Neural-network predictions for real and hypothetical materials

Calculations on TlCuHfS3 in Cmcm with ML-r2SCAN yield a shear modulus μ of 27 GPa. With ML-r2SCAN+rVV10, we obtain for Hf2SiTe2 in R-3m a shear modulus μ of 26 GPa. With ML-PBEsol, we obtain for UW2 in P6/mmm a shear modulus μ of 70 GPa. Calculations on Na8Zr4Sn3GeTe16 in P2/c with ML-r2SCAN yield a shear modulus μ of 19 GPa.